Estimated by a model fitted to DFT

TaTe₂(201̄) [C2/m] deposited on BaMg₂P₂(0001) [P3̄m1]; ML-estimated r2SCAN+rVV10 (remark: this method failed a lab check: work of separation); work per unit area to separate the interface into two free surfaces 0.5 J/m²
ScPt(110) [Pm3̄m] deposited on K₂PtS₂(001) [Immm]; ML-estimated r2SCAN+rVV10 (remark: this method failed a lab check: work of separation); work per unit area to separate the interface into two free surfaces 0.4 J/m²
PdCoO₂(011̄5) [R3̄m] deposited on Zr₅Al₃C(0001) [P6₃/mcm]; ML-estimated r2SCAN+rVV10; work per unit area to separate the interface into two free surfaces 4.3 J/m²
Ti(0001)/Ta₂Si(101) (CuAl2 structure); ML-estimated r2SCAN+rVV10 (remark: this method has passed no lab check, and failed one on pairs that react); reversible work per unit area to separate the interface into two free surfaces 4.8 J/m²
P6222 NbSi2(0001) on P63mc MoN(10-10); ML-estimated r2SCAN+rVV10; work per unit area to separate the interface into two free surfaces 3.3 J/m²
SrMg(111) [Pm3̄m] deposited on Ga(001) [Cmce]; ML-estimated r2SCAN+rVV10; work per unit area to separate the interface into two free surfaces 1.8 J/m²
PbTi₃O₇(101) [P2₁/m] deposited on RbLaO₂(0001) [R3̄m]; ML-estimated r2SCAN+rVV10; work per unit area to separate the interface into two free surfaces 0.3 J/m²
CuSe₂(010) [Pnnm] deposited on Si₂N₂O(110) [Cmc2₁]; ML-estimated r2SCAN+rVV10 (remark: this method failed a lab check: work of separation); work per unit area to separate the interface into two free surfaces 0.8 J/m²
Dy(0001) [P6₃/mmc] deposited on Sb(0001) [R3̄m]; ML-estimated r2SCAN+rVV10; work per unit area to separate the interface into two free surfaces 1.5 J/m²
Cr₂AlC(0001) [P6₃/mmc] deposited on LiGa(111) [Fd3̄m]; ML-estimated r2SCAN+rVV10; work per unit area to separate the interface into two free surfaces 2.9 J/m²
CsBr(110) [Pm3̄m] deposited on Rh₂S₃(001) [Pbcn]; ML-estimated r2SCAN+rVV10; work per unit area to separate the interface into two free surfaces 0.6 J/m²
P6/mmm TiB2(0001) on Cmcm Ta3N5(001); ML-estimated r2SCAN+rVV10 (remark: this method failed a lab check: work of separation); work per unit area to separate the interface into two free surfaces 4.8 J/m²
NdPt₂(111) [Fd3̄m] deposited on HoTl(111) [Pm3̄m]; ML-estimated r2SCAN+rVV10; work per unit area to separate the interface into two free surfaces 3.5 J/m²
Cu₂ZnGeSe₄(001) [I4̄2m] deposited on ZnAl₂O₄(100) [Fd3̄m]; ML-estimated r2SCAN+rVV10; work per unit area to separate the interface into two free surfaces 1.2 J/m²
Pm-3m VIr3(110) on Fm-3m TiN(100); ML-estimated r2SCAN+rVV10; work per unit area to separate the interface into two free surfaces 3 J/m²
BaSrTi₂O₆(100) [I4mm] [perovskite (110)] deposited on Mg₂Ge(110) [Fm3̄m]; ML-estimated r2SCAN+rVV10; work per unit area to separate the interface into two free surfaces 1.7 J/m²
Bi₄Se₃(0001) [R3̄m] deposited on ScB₂(0001) [P6/mmm]; ML-estimated r2SCAN+rVV10; work per unit area to separate the interface into two free surfaces 2.9 J/m²
HfO₂(001) [P4₂/nmc] deposited on Cs₂TeCl₆(110) [Fm3̄m]; ML-estimated r2SCAN+rVV10; work per unit area to separate the interface into two free surfaces 0.4 J/m²
AlB₂(101̄1) [P6/mmm] deposited on Dy(0001) [P6₃/mmc]; ML-estimated r2SCAN+rVV10; work per unit area to separate the interface into two free surfaces 3.3 J/m²
Pnma TiSi(001) on P63/mmc WS2(0001); ML-estimated r2SCAN+rVV10 (remark: this method failed a lab check: work of separation); work per unit area to separate the interface into two free surfaces 0.6 J/m²
I4/mcm W5Si3(110) on P4/nmm ZrSiSe(001); ML-estimated r2SCAN+rVV10; work per unit area to separate the interface into two free surfaces 1.1 J/m²
Ta₃Al₂C(100) [P4₁32] deposited on Cs₂PtCl₆(100) [Fm3̄m]; ML-estimated r2SCAN+rVV10 (remark: this method failed a lab check: work of separation); work per unit area to separate the interface into two free surfaces 0.7 J/m²
SbI₃(0001) [R3̄] deposited on SnS₂(0001) [P3̄m1]; ML-estimated r2SCAN+rVV10; work per unit area to separate the interface into two free surfaces 0.2 J/m²
RuAl(110)/Hf-ended SrHfO₃(010) (orthorhombic perovskite structure); ML-estimated r2SCAN+rVV10 (remark: this method failed a lab check: a work of adhesion's change between two substrates); reversible work per unit area to separate the interface into two free surfaces 1.6 J/m²
Mo(110)/ZnGa₂O₄(001) (spinel structure); ML-estimated r2SCAN+rVV10 (remark: this method failed a lab check: a work of adhesion's change between two substrates); reversible work per unit area to separate the interface into two free surfaces 1.8 J/m²
I-42d CdSnAs2(110) on Pnma LaLuO3(001); ML-estimated r2SCAN+rVV10; work per unit area to separate the interface into two free surfaces 1.2 J/m²
BiVO₄(010) [C2/c] deposited on Cs₂PtCl₆(100) [Fm3̄m]; ML-estimated r2SCAN+rVV10; work per unit area to separate the interface into two free surfaces 0.2 J/m²
La₂Zr₂O₇(110) [Fd3̄m] deposited on DyNiSb(110) [F4̄3m]; ML-estimated r2SCAN+rVV10; work per unit area to separate the interface into two free surfaces 1 J/m²
Sr(111)/ZrO₂(111) (baddeleyite structure); ML-estimated r2SCAN+rVV10 (remark: this method failed a lab check: a work of adhesion's change between two substrates); reversible work per unit area to separate the interface into two free surfaces 1 J/m²
R-3m Sb(0001) on Cm ScAl3N4(010) [wurtzite (11-20)]; ML-estimated r2SCAN+rVV10 (remark: this method failed a lab check: work of separation); work per unit area to separate the interface into two free surfaces 0.5 J/m²
WB(001) [I4₁/amd] deposited on AlP(110) [F4̄3m]; ML-estimated r2SCAN+rVV10 (remark: this method failed a lab check: work of separation); work per unit area to separate the interface into two free surfaces 1.8 J/m²
CaTiO₃(010) [Pnma] deposited on SmSI(0001) [R3̄m]; ML-estimated r2SCAN+rVV10; work per unit area to separate the interface into two free surfaces 0.4 J/m²